| crystal | symmetry | functional | static k value |
|---|---|---|---|
| Ba3Mg2Zn4As2P4 | #14 | ML-HSE06 hybrid DFT | 18.9 |